Machine-learning estimates, not calculations

Compound; Case; Method; Complex binding energy for Ga_O′′ + Na_Zr′′′ -> (Ga_O-Na_Zr)′′′′′ (positive = bound) [eV]
baddeleyite (ZrO2); (Ga_O + Na_Zr) complex; ML-estimated DFT-HSE06; -0.97